Estimates for ideal, clean interfaces

Crystal; Method; Work of separation [J/m²]
Fm-3m Ca (110) covered by I4/mcm Ta2B (101); estimated r2SCAN+rVV10; 2.2